Crystal & Space group & Method & Hole-polaron binding energy Eb [meV] \\
\hline
CdAu2SiS4 & I-42d, #122 & ML-DFT-r2SCAN & 32 \\